Q: What does ML-r2SCAN+rVV10 give for the cubic GaP(100)/face-centered cubic Au(100) interface, lattice match 4 (remark: this method failed a lab check)?
A: The work of separation is 2.15 J/m².

Q: What does ML-r2SCAN+rVV10 give for the tetragonal CrO2(100)/hexagonal Cr2AlC(10-10) interface (remark: this method failed a lab check)?
A: The work of separation is 2.32 J/m².

Q: What does ML-r2SCAN+rVV10 give for the cubic GaAs(110)/orthorhombic CuSe2(010) interface (remark: this method failed a lab check)?
A: The work of separation is 0.67 J/m².

Q: What does ML-r2SCAN+rVV10 give for the cubic ScAuSn(110)/cubic PbTiO3(110) interface (remark: this method failed a lab check)?
A: The work of separation is 2.15 J/m².

Q: What does ML-r2SCAN+rVV10 give for the chalcopyrite AgAlTe2(101)/cubic LaN(100) interface (remark: this method failed a lab check)?
A: The work of separation is 0.81 J/m².

Q: What does ML-r2SCAN+rVV10 give for the cubic TiW(100) [bcc (100)]/rhombohedral YOF(0001) interface (remark: this method failed a lab check)?
A: The work of separation is 0.73 J/m².

Q: What does ML-r2SCAN+rVV10 give for C2/m CuAl(001) on Im-3m Mo(110) (remark: this method failed a lab check)?
A: The work of separation is 3.88 J/m².

Task: estimate the ML-r2SCAN+rVV10 result for the 3C-Ag(100)/B2 PrCd(111) interface (remark: this method failed a lab check).
Answer: work of separation 2.04 J/m²

Task: estimate the ML-r2SCAN+rVV10 result for the cubic TiN(100)/orthorhombic TiGe2(111) interface (remark: this method failed a lab check).
Answer: work of separation 1.09 J/m²

Q: What does ML-r2SCAN+rVV10 give for the orthorhombic Pt2Ge3(100)/cubic Laves phase MgCu2(100) interface, lattice match 2 (remark: this method failed a lab check)?
A: The work of separation is 2.85 J/m².

Task: estimate the ML-r2SCAN+rVV10 result for Ibam Ba2ZnBi2(010) on P-31m BaSb2O6(11-20) (remark: this method failed a lab check).
Answer: work of separation 1.42 J/m²

Task: estimate the ML-r2SCAN+rVV10 result for the rhombohedral PdCoO2(0001)/hexagonal ZnO(10-10) interface (remark: this method failed a lab check).
Answer: work of separation 2.59 J/m²